Crystal; Theory; n-type Schottky barrier [eV]
Sb(0001) on YF3(010) (β-YF3 structure); ML-r²SCAN+rVV10 with HSE06 band edges; 4.0
Re(0001) on top of CaMoO4(001); ML-r²SCAN+rVV10 with HSE06 band edges; 0.8
Ni(001) on top of Zr-terminated CaZrO3(010); ML-r²SCAN+rVV10 with HSE06 band edges; 2.4
Bi(0001) on LiGaO2(100) (β-NaFeO2 structure); ML-r²SCAN+rVV10 with HSE06 band edges; 1.8
Sn(100) on top of BaSO4(001); ML-r²SCAN+rVV10 with HSE06 band edges; 4.2
Os(0001) on top of MgGa2O4(001); ML-r²SCAN+rVV10 with HSE06 band edges; 1.8
Sb(0001) on top of LaOBr(001); ML-r²SCAN+rVV10 with HSE06 band edges; 1.8
Co(0001) on top of SnO2(100); ML-r²SCAN+rVV10 with HSE06 band edges; -0.2
Os(0001) on top of AlPO4(10−12); ML-r²SCAN+rVV10 with HSE06 band edges; 3.1
Cu3Au(111) on top of Al-terminated LiAlO2(101); ML-r²SCAN+rVV10 with HSE06 band edges; 3.4
Ba(110) on top of β-gallia-structured Ga2O3(100); ML-r²SCAN+rVV10 with HSE06 band edges; -0.3
Bi(0001) on top of Sr-terminated SrZrO3(101); ML-r²SCAN+rVV10 with HSE06 band edges; 2.9
Sn(100) on MgSiN2(100) (β-NaFeO2 structure); ML-r²SCAN+rVV10 with HSE06 band edges; 3.2
CuAu(101) on Al2O3(0001) (corundum structure); ML-r²SCAN+rVV10 with HSE06 band edges; 5.5
Ca(111) on top of Sr-terminated SrZrO3(101); ML-r²SCAN+rVV10 with HSE06 band edges; 0.7
Sn(100) on top of β-gallia-structured Ga2O3(010); ML-r²SCAN+rVV10 with HSE06 band edges; 1.0
Ta(110) on top of β-silicon nitride-structured Si3N4(10−10); ML-r²SCAN+rVV10 with HSE06 band edges; 3.0
Tl(0001) on top of Si2N2O(010); ML-r²SCAN+rVV10 with HSE06 band edges; 4.1
Cu(001) on BeO(10−10) (wurtzite structure); ML-r²SCAN+rVV10 with HSE06 band edges; 5.2
Ru(0001) on Zr-ended CaZrO3(010) (orthorhombic perovskite structure); ML-r²SCAN+rVV10 with HSE06 band edges; 2.4
Bi(0001) on top of NaTaO3(010); ML-r²SCAN+rVV10 with HSE06 band edges; 1.1
NiAl(110) on top of BaF2(110); ML-r²SCAN+rVV10 with HSE06 band edges; 2.9
Ir(111) on YPO4(100) (zircon structure); ML-r²SCAN+rVV10 with HSE06 band edges; 4.2
Cr(110) on top of LiTaO3(10−10); ML-r²SCAN+rVV10 with HSE06 band edges; 0.8